Estimates for ideal, clean interfaces

ML-predicted r2SCAN+rVV10 gives TaVO5 (100) [Pnma] covered by HfH2 (101) [I4/mmm] (remark: this method failed a lab check: work of separation) a work per unit area to separate the interface into two free surfaces of 1.4 J/m^2.
ML-predicted r2SCAN+rVV10 gives BaTiO3 (110) [P4mm] covered by NiS (11-20) [R3m] (remark: this method failed a lab check: work of separation) a work per unit area to separate the interface into two free surfaces of 1 J/m^2.